Approximate values from a learned model for materials that may not exist (not simulated directly):

ML-r2SCAN+rVV10 with HSE06 band edges run on I222 Ag₂BaSnSe₄(010) on Pn3̄m SiC₂N₄(100) finished: VBO (Ag₂BaSnSe₄ − SiC₂N₄) = 2.4 eV